formula  space group  case  method  result
U2CrNi3  P63/mmc  (0001) surface  an ML model of the study of adsorption in HSE06+D4 (starting from r2SCAN's structures)  HSE06-D4 adsorption energy of OH -1.75 eV
NbMn2  C2/m  (20-1) surface  an ML model of the study of adsorption in HSE06 (starting from r2SCAN's structures)  hybrid-DFT (HSE06) adsorption energy for *O -2.01 eV
PtSe  R-3m, no. 166  (10-11) face  ML-BEEF-vdW, on RPBE's structures  ΔE_OOH* (BEEF-vdW) 3.94 eV
Zr4As3  I-43d, no. 220  (211) face  ML-DFT (r2SCAN)  r²SCAN adsorption energy of CO -2.84 eV
Ta2SnPt  P6_3/mmc, no. 194  (10-10) face  an ML model of the study of adsorption in HSE06+D4 (starting from r2SCAN's structures)  energy change on nitrogen adsorption using the HSE06 hybrid functional with Grimme's D4 dispersion -2.16 eV
CaGa3(BO3)4  R32, no. 155  (0001) face  ML-DFT (r2SCAN)  r²SCAN adsorption energy of NH3 -1.78 eV
Ta2BAs  P6_3/mmc, no. 194  (10-11) face  an ML model of the study of adsorption in HSE06+D4 (starting from r2SCAN's structures)  HSE06-D4 adsorption energy of OH -2.12 eV
KTl7U2O10  Cm, no. 8  (111) face  ML-RPBE  hydrogen adsorption energy calculated with the RPBE functional -0.20 eV
TaSbIr2Ru3W  Fmm2, no. 42  (110) face  ML-DFT (r2SCAN)  H adsorption energy (r2SCAN) -0.80 eV
RaZn3O4  Cmmm, no. 65  (001) face  ML-DFT (r2SCAN)  r²SCAN adsorption energy of OOH 3.60 eV
Zr6Mn5Cr20Fe9  Cmmm, no. 65  (221) face  ML-DFT (r2SCAN)  O adsorption energy (r2SCAN) -2.87 eV
Ni4V3Ag  Pmmm, no. 47  (001) face  ML-DFT (r2SCAN)  r²SCAN adsorption energy of NH3 -0.65 eV
P2Te3  R-3m, no. 166  (0001) face  an ML model of the study of adsorption in HSE06+D4 (starting from r2SCAN's structures)  energy change on oxygen adsorption using the HSE06 hybrid functional with Grimme's D4 dispersion 1.90 eV
Be3Nb3Ni15Ge10  Pmm2, no. 25  (100) face  ML-BEEF-vdW, on RPBE's structures  H adsorption energy (BEEF-vdW) -0.55 eV
V5Se4  I4/m, no. 87  (110) face  an ML model of the study of adsorption in HSE06 (starting from r2SCAN+rVV10's structures)  hybrid-DFT (HSE06) adsorption energy for *S -0.37 eV
HfSiN2  R-3m  (10-14) surface  ML-RPBE  hydrogen adsorption energy calculated with the RPBE functional -0.37 eV
Ni4TaC4  I4/m, no. 87  (001) face  ML-DFT (r2SCAN)  F adsorption energy (r2SCAN) -0.69 eV
LiNbN2  P4/mmm, no. 123  (110) face  ML-RPBE  oxygen adsorption energy calculated with the RPBE functional 1.20 eV
Ti11InCoSb4  P-4m2, no. 115  (001) face  ML-RPBE  oxygen adsorption energy calculated with the RPBE functional -2.74 eV
Cd2Zr3O8  C2/m  (31-4) surface  ML-RPBE  hydrogen adsorption energy calculated with the RPBE functional 0.58 eV
Ga2CoPd  F-43m, no. 216  (110) face  ML-DFT (r2SCAN)  O adsorption energy (r2SCAN) 0.09 eV
MgRh2S4  Fd-3m, no. 227  (311) face  ML-DFT (r2SCAN)  O adsorption energy (r2SCAN) 0.50 eV
Sc3ZrGa12  P4/mmm, no. 123  (113) face  ML-RPBE  hydrogen adsorption energy calculated with the RPBE functional 0.03 eV
Ti3AlC2  P63/mmc  (0001) surface  an ML model of the study of adsorption in HSE06+D4 (starting from r2SCAN's structures)  HSE06-D4 adsorption energy of OH -3.09 eV
MnHf4N5  I4/m  (001) surface  ML-RPBE  hydrogen adsorption energy calculated with the RPBE functional -0.28 eV
Ba2Ag3AlSn4  P-4m2, no. 115  (112) face  ML-RPBE  chlorine adsorption energy calculated with the RPBE functional -1.55 eV
LiMnPo2  Pnnm  (121) surface  ML-RPBE  hydrogen adsorption energy calculated with the RPBE functional 0.36 eV
SrNb4O11  P6_322, no. 182  (0001) face  ML-BEEF-vdW, on RPBE's structures  ΔE_CO* (BEEF-vdW) -0.40 eV
Al2GaFe6Ni9Mo3  P1  (110) surface  ML-RPBE  nitrogen adsorption energy calculated with the RPBE functional -0.87 eV
Hf4InN2  Cmcm, no. 63  (130) face  ML-DFT (r2SCAN)  Cl adsorption energy (r2SCAN) -2.88 eV
TiTa2C  Cmc2_1, no. 36  (010) face  ML-DFT (r2SCAN)  O adsorption energy (r2SCAN) -3.30 eV
Gd7Sc8VO16  R-3m, no. 166  (0001) face  ML-RPBE  ΔE_ads(OOH) at the RPBE level 1.80 eV